Approximate values from a learned model for real and hypothetical materials (not first-principles results).

Compound  Method  Remark  Valence-band offset (first layer minus the second layer) [eV]
Zn0.8125Cd0.1875S0.4375Se0.5625/MgS on GaAs(001)  ML-HSE06+SOC  this method failed a lab check  1.46